1. CaCr<sub>2</sub>S<sub>4</sub> (Pnma, #62), P substituting for S: ML-r2SCAN+rVV10 with HSE06 band edges (remark: further charges may be stable) acceptor level (-1/0) below E<sub>c</sub> 1.22 eV
2. Li<sub>6</sub>Si<sub>2</sub>B<sub>3</sub>Se<sub>7</sub>NO<sub>3</sub> (R32, #155): ML-r2SCAN volume per atom 18.0 Å3/atom
3. CoSb2AlO6 (Amm2): ML-r2SCAN tensile modulus 105 GPa
4. SrW<sub>6</sub>BAs<sub>3</sub> (P-6m2, #187): ML-r2SCAN ε<sub>2</sub>^inter(1.25 eV) 26.0
5. Ca<sub>2</sub>V(BO<sub>3</sub>)<sub>2</sub> (Pmn2<sub>1</sub>, #31): ML-r2SCAN+U shifted to the HSE06 gap 589 nm absorption coefficient due to k-conserving transitions 0.0 per μm
6. La<sub>3</sub>Y<sub>6</sub>Fe<sub>20</sub>Pt<sub>2</sub> (C2/m, #12): ML-r2SCAN characteristic Debye temperature Θ 298 K
7. ordered Ga<sub>0.5</sub>Al<sub>0.5</sub>As (I-42d, #122), Ni substituting for Ga, at the allowed chemical potentials that minimize its formation energy: ML-r2SCAN with HSE06 band edges (remark: further charges may be stable) defect formation energy ΔH<sub>D</sub>,q (q = 0, E<sub>F</sub> = E<sub>V</sub>) 1.65 eV
8. Y<sub>2</sub>Sc<sub>4</sub>Ni<sub>3</sub>Ge<sub>6</sub> (Cm, #8): ML-r2SCAN spin polarization of the current 12 %
9. Ca<sub>7</sub>Yb<sub>7</sub>Sn<sub>2</sub>As<sub>8</sub> (R3, #146): ML-r2SCAN+rVV10 C11 96 GPa
10. Lu<sub>3</sub>BC<sub>3</sub> (P4/mmm, #123): ML-r2SCAN resistivity–mean free path product along the worst axis 48.8 ×10⁻¹⁶ Ω m²
11. YAuBi<sub>2</sub> (I4/mmm, #139): ML-r2SCAN shear sound velocity 1.36 km/s
12. YMgZn4Ru4Au2 (P3m1): ML-r2SCAN E<sub>coh</sub> (SOC) 3.78 eV per atom
13. Ce<sub>3</sub>MgAlTe<sub>7</sub> (P6<sub>3</sub>, #173), for T = 300 K: ML-r2SCAN median group velocity of heat-carrying phonons 1.65 km/s
14. GeIrSi3 (I4mm), neutral Ge vacancy, Ge-rich: ML-r2SCAN change in total magnetization 0.00 μ_B
15. Ag<sub>2</sub>ZnI<sub>4</sub> (I-42m, #121): ML-r2SCAN+rVV10 lattice vibrational free energy at 50 K 12.8 meV/atom
16. Ti2GeSi (P21/m), neutral Ge vacancy, Ge-rich: ML-r2SCAN formation energy before relaxation 2.67 eV
17. Rb2Se (Fm-3m): ML-r2SCAN highest zone-center longitudinal optical phonon frequency 138 cm^-1
18. Mg3Se2S2 (C2/m): ML-r2SCAN+rVV10 lattice vibrational free energy at 100 K 34.8 meV/atom
19. LaPtTi2 (Cmcm): ML-r2SCAN C11 138 GPa
20. Sc<sub>2</sub>Se<sub>4</sub>ZnSi<sub>3</sub> (P-4m2, #115): ML-r2SCAN ε<sub>2</sub>^inter(0.75 eV) 9.7
21. cubic ZrO<sub>2</sub>(110)/tetragonal CuGaSe<sub>2</sub>(110), lattice match 2: ML-r2SCAN+rVV10 with HSE06 band edges conduction band offset of ZrO<sub>2</sub> with respect to CuGaSe<sub>2</sub> 0.59 eV
22. Ba<sub>2</sub>SnS<sub>4</sub> (Pnma, #62): ML-r2SCAN+rVV10 characteristic Debye temperature Θ 190 K
23. film of tetragonal CuMnAs(001) on orthorhombic PdS<sub>2</sub>(001): ML-r2SCAN+rVV10 shortest interatomic distance across the interface 2.23 Å
24. MgCu(111) slab (Pm-3m, #221): ML-r2SCAN direction-averaged surface stress (tensile positive) 1.27 N/m
25. CrNb<sub>4</sub>O<sub>10</sub> (P-1, #2): ML-r2SCAN+U tensile modulus 190 GPa
26. Rb2Au12Ga7 (P-3): ML-r2SCAN magnetic moment per atom 0.000 μ_B/atom
27. Ra<sub>2</sub>LiAu<sub>2</sub> (Immm, #71): ML-r2SCAN imaginary part of the dielectric function at 633 nm 9.6
28. Sr<sub>2</sub>Ru<sub>3</sub>O<sub>8</sub> (P-62m, #189): ML-r2SCAN+U and HSE06 piezoelectric voltage constant g<sub>33</sub> maximized over crystal orientation 24 mV m/N
29. MgAuGaS<sub>4</sub> (I-4, #82): ML-r2SCAN widest phononic band gap 34 cm^-1
30. CaTi<sub>2</sub>SiAgAs<sub>2</sub> (I-4, #82): ML-r2SCAN resistivity–mean free path product along the worst axis 60 ×10⁻¹⁶ Ω m²
31. ZrVSi (P-62m, #189): ML-r2SCAN imaginary part of the dielectric function at 633 nm 25.2
32. SrTlCu4 (F-43m): ML-r2SCAN ratio of bulk modulus to shear modulus 2.86